Neural-network predictions for real and hypothetical materials:

| crystal | symmetry | case | method | remark | result |
|---|---|---|---|---|---|
| LuGe4Te5 | P-42m | (201) surface | ML-r²SCAN+rVV10 | - | specific surface energy 0.34 J/m² |
| LaOBr | P4/nmm | native La interstitial | ML-r²SCAN+rVV10 with HSE06 band edges | further charges may be stable | transition level ε(0/1-) measured from the VBM 4.71 eV |